Machine-learning estimates, not calculations

With ML-predicted r2SCAN+rVV10, we obtain for Fdd2 Ba3P4(010) on Pna21 ZnCl2(100) an interface separation energy of 1.22 J/m².
With ML-predicted r2SCAN+rVV10, we obtain for P4/mbm Ta3B2(100) on Pbcn W2C(010) an interface separation energy of 5.46 J/m².
With ML-predicted r2SCAN+rVV10, we obtain for Fm-3m Pt(110) on F-43m TiCoSb(110) (remark: this method failed a lab check: work of separation) an interface separation energy of 4.17 J/m².
Calculations on P4/mmm TaRu(101) on Pm-3m YZn(110) with ML-predicted r2SCAN+rVV10 yield an interface separation energy of 3.26 J/m².